{"compound": "Mg3HgS4", "space_group": "Pmn21", "method": "ML-hybrid DFT (HSE06)", "predicted energy gap [eV]": 3.24}
{"compound": "orthorhombic Al2 As3 Tl1", "space_group": "Cmc2_1, #36", "method": "ML-hybrid DFT (HSE06)", "predicted energy gap [eV]": 1.41}
{"compound": "orthorhombic Ag1 Cl1 Cs1 K1 Se1", "space_group": "Cmc2_1, #36", "method": "ML-hybrid DFT (HSE06)", "predicted energy gap [eV]": 1.55}
{"compound": "orthorhombic C12H12DyRbO12", "space_group": "C222_1, #20", "method": "ML-hybrid DFT (HSE06)", "remark": "4f levels left out", "predicted energy gap [eV]": 4.45}
{"compound": "monoclinic Li2 O12 Sb1 Sr4 Ti1", "space_group": "P2_1, #4", "method": "ML-hybrid DFT (HSE06)", "predicted energy gap [eV]": 1.15}
{"compound": "rhombohedral Au2 Sr1 Zn1", "space_group": "R-3m, #166", "method": "ML-hybrid DFT (HSE06)", "predicted energy gap [eV]": 0.00}
{"compound": "LaCuTeSe", "space_group": "P21/c", "method": "ML-HSE06 with spin-orbit coupling", "predicted energy gap [eV]": 0.82}
{"compound": "orthorhombic Ca2 Cl5 Cs1", "space_group": "Cmcm, #63", "method": "ML-hybrid DFT (HSE06)", "predicted energy gap [eV]": 6.54}
{"compound": "orthorhombic S3 Sr1 Te1", "space_group": "P2_12_12_1, #19", "method": "ML-hybrid DFT (HSE06)", "predicted energy gap [eV]": 2.05}
{"compound": "orthorhombic Cu1 O5 Te1 Ti1", "space_group": "P2_12_12_1, #19", "method": "ML-hybrid DFT (HSE06)", "predicted energy gap [eV]": 3.34}
{"compound": "orthorhombic F7 K1 Pd1 Zr1", "space_group": "Cmcm, #63", "method": "ML-hybrid DFT (HSE06)", "predicted energy gap [eV]": 3.94}
{"compound": "cubic Ag1 Au1 Ni2", "space_group": "Fm-3m, #225", "method": "ML-hybrid DFT (HSE06)", "predicted energy gap [eV]": 0.00}
{"compound": "tetragonal Cl6 Pd1 Tl4", "space_group": "P4/mnc, #128", "method": "ML-hybrid DFT (HSE06)", "predicted energy gap [eV]": 2.12}
{"compound": "Ti4Ge(AsO4)6", "space_group": "R3", "method": "ML-hybrid DFT (HSE06)", "predicted energy gap [eV]": 4.42}
{"compound": "monoclinic Ge3 H1 N9 Na2 Si3", "space_group": "Cc, #9", "method": "ML-hybrid DFT (HSE06)", "predicted energy gap [eV]": 4.63}
{"compound": "Ba5Sn2N6", "space_group": "C2/m", "method": "ML-hybrid DFT (HSE06)", "predicted energy gap [eV]": 1.97}